ML-r2SCANh gives TlBi3Si6O18 (space group P3, No. 143) a net magnetic moment μ of 0.000 μ_B/atom.
ML-r2SCAN with HSE06's shift predicts that amorphous titanium zirconium tantalum oxide (Ti0.44Zr0.32Ta0.24O2.12) (remark: a learned potential made the glass; this method failed a lab check) has a refractive index at 633 nm of 2.267.